Surrogate-model predictions

ML-estimated DFT-HSE06 run on 4H-carborundum, interstitial Na paired with a Be-for-C substitution finished: association energy (isolated defects minus complex) for Fermi level at the valence band maximum = 0.39 eV
ML-estimated DFT-HSE06 run on HfO2 (hafnium dioxide) in Pca2_1, No. 29, Nb-for-Hf substitution paired with a Ba-for-Hf substitution finished: association energy (isolated defects minus complex) for neutral defects = 2.85 eV
ML-DFT-HSE06 run on AlN (aluminium nitride), Y-for-Al substitution paired with a Ba-for-Al substitution (remark: shallow levels aren't counted) finished: (2+/1+) CTL above the VBM = 0.13 eV
ML-estimated DFT-HSE06 run on alpha-aluminium oxide in R-3c, No. 167, Mo-for-Al substitution paired with a Fe-for-Al substitution (remark: shallow levels aren't counted) finished: (3+/2+) CTL below the CBM = 6.68 eV